Surrogate-model predictions

crystal  symmetry  system  theory  result
monoclinic HfO2  P21/c  single Si atom replacing O immediately neighbouring interstitial N  surrogate HSE06  pair binding energy (Si_O(+2) + N_i(-1) → Si_O–N_i(+1)) 3.79 eV
ZnTe  F-43m  substitutional Ge on the Zn sublattice diffusing with a Zn vacancy with charge 0, zinc-blende  ML-r2SCAN  migration barrier 1.72 eV
zinc-blende ZnS  -  P occupying one Zn site in the first coordination shell of the V_S defect  ML-estimated HSE06  binding energy (positive if they attract) (P_Zn(0) + v_S(0) → P_Zn–v_S(0)) 1.12 eV
SiC  P63mc  Y migration by the vacancy mechanism, 4H, on C's site, paired with a vacancy of C, charge +1  estimated r2SCAN  migration barrier 4.78 eV